Estimated by a model fitted to DFT

ML-r2SCAN+rVV10 predicts that P42/mnm SnO2(100) on P21/m V2O5(001) has a work of interfacial separation of 0.2 J m-2.

ML-r2SCAN+rVV10 predicts that Ir (111) in contact with Mn5Si3-structured Ti<sub>5</sub>Si<sub>3</sub> (10−10) (remark: this method has passed no lab check, and failed one on pairs that react) has a work of separation (WoS) of 5.5 J m-2.